ML estimates for possibly hypothetical materials:

Crystal & Symmetry & System & Theory & v$_{median}$ of heat-carrying phonons [km/s] \\
\hline
CsBeP3O9 & Pnma & at 300 K & ML-r2SCAN & 1.87 \\
Cs$_{3}$In$_{2}$Cl$_{9}$ & P6$_{3}$/mmc & 300 K & ML-r2SCAN+U+rVV10 & 1.44 \\
Zn$_{3}$Cd$_{4}$Sn$_{3}$O$_{10}$ & P-62c & 300 K & ML-r2SCAN & 1.94 \\
AgGaSnS4 & Imma & at 300 K & ML-r2SCAN & 2.26 \\
RhSeCl & C2/m & 300 K & ML-r2SCAN+rVV10 & 2.46 \\
La$_{4}$Si$_{4}$ClO$_{12}$F$_{3}$ & I4/m & 300 K & ML-r2SCAN & 2.63 \\
Ga$_{14}$O$_{15}$ & P-1 & 300 K & ML-r2SCAN+U & 2.71 \\
Lu$_{2}$BeO$_{4}$ & Pnma & 300 K & ML-r2SCAN+U & 2.66 \\